Estimated by a model fitted to DFT

| formula | symmetry | system | functional | remark | result |
|---|---|---|---|---|---|
| quartz (SiO₂) | P3₂21 | oxygen vacancy complexed with iodine incorporated on the oxygen sublattice | ML-estimated HSE06 hybrid DFT | - | complex binding energy (I_O¹⁺ + V_O²⁺ ⇌ (I_O–V_O)³⁺, positive if bound) -0.4 eV |
| diamond (C) | - | lithium at an interstitial site complexed with cobalt at an interstitial site | ML-HSE06 hybrid DFT | shallow levels aren't counted | (0/1-) acceptor level above the valence band 5.25 eV |
| monoclinic ZrO2 | P21/c | Si on Zr's site next to interstitial Mn | ML-estimated HSE06 hybrid DFT | shallow levels aren't counted | (1+/0) donor level above the valence band 3.68 eV |
| Si | - | nickel at an interstitial site complexed with sulfur on a lattice site | surrogate HSE06 hybrid DFT | - | complex binding energy (Fermi level in the middle of the gap, positive if bound) 0.2 eV |
| ZnO | - | interstitial manganese (Mnᵢ) diffusion, +3 charge state | surrogate r2SCAN meta-GGA | - | migration barrier 0.89 eV |
| baddeleyite-type HfO₂ | - | nickel at an interstitial site complexed with lutetium incorporated on the hafnium sublattice | ML-estimated HSE06 hybrid DFT | - | complex binding energy (Fermi level at the host's own trapped hole's level, positive if bound) 0.42 eV |
| ordered Hf₀.₅Zr₀.₅O₂ | Pc | strontium incorporated on the hafnium sublattice complexed with iron incorporated on the zirconium sublattice, chemically ordered alloy | ML-estimated HSE06 hybrid DFT | - | complex binding energy (Fe_Zr¹⁺ + Sr_Hf⁰ ⇌ (Fe_Zr–Sr_Hf)¹⁺, positive if bound) 0.67 eV |
| GaN | - | titanium incorporated on the gallium sublattice complexed with tellurium incorporated on the nitrogen sublattice | surrogate HSE06 hybrid DFT | - | complex binding energy (Fermi level in the middle of the gap, positive if bound) -0.25 eV |